Ca4Yb2Ge4O15's ML-estimated volume per atom is 13.4 Å³ per atom.
Worth remembering: SnSe0.67O0.075S0.225I0.03 has an ML-estimated fundamental band gap of 0.88 electronvolts.